These calculated values have been blurred a little, so none is exact

{"compound": "m-hafnium oxide", "system": "barium substituting for hafnium neighboring tantalum substituting for hafnium", "method": "approximate HSE06", "remark": "the host may rearrange around Ba_Hf–Ta_Hf(+2); a lower state of Ba_Hf–Ta_Hf(+2) may be missing; the host may rearrange around Ba_Hf–Ta_Hf(+1)", "transition level below conduction band (+2/+1) [eV]": 5.54}
{"compound": "diamond cubic silicon", "space_group": "Fd3̄m, no. 227", "system": "substitutional gallium dopant neighboring chromium in an interstitial position", "method": "approximate HSE06", "binding energy (positive if they attract) (Ga_Si(-1) + Cr_i(+1) + h⁺ → Ga_Si–Cr_i(+1)) [eV]": 0.92}
{"compound": "quartz (silica)", "space_group": "P3₂21, no. 154", "system": "boron substituting for silicon neighboring sodium in an interstitial position", "method": "approximate HSE06", "transition level above valence band (+1/0) [eV]": 0.98}
{"compound": "zinc-blende boron nitride", "system": "diffusion of nitrogen-site phosphorus via nitrogen vacancies, charge state +1", "method": "approximate r2SCAN", "migration barrier (in all three dimensions) [eV]": 7.54}
{"compound": "beta-silicon nitride", "space_group": "P6₃/m, no. 176", "system": "carbon substituting for silicon neighboring germanium substituting for silicon", "method": "approximate HSE06", "transition level above valence band (-1/-2) [eV]": 3.59}
{"compound": "wurtzite aluminum nitride", "space_group": "P6₃mc, no. 186", "system": "gallium substituting for aluminum neighboring magnesium substituting for aluminum", "method": "approximate HSE06", "transition level above valence band (0/-1) [eV]": 0.59}
{"compound": "hexagonal gallium nitride", "system": "phosphorus substituting for nitrogen neighboring interstitial nitrogen", "method": "approximate HSE06", "remark": "P_N–N_i(+3) has rearranged away from the named sites", "binding energy (positive if they attract) (P_N(+1) + N_i(+2) → P_N–N_i(+3)) [eV]": 2.88}
{"compound": "rutile SnO2", "space_group": "P42/mnm", "system": "In on Sn's site next to Sb on Sn's site", "method": "approximate HSE06", "binding energy (positive if they attract) (In_Sn(0) + Sb_Sn(+1) → In_Sn–Sb_Sn(+1)) [eV]": 0.01}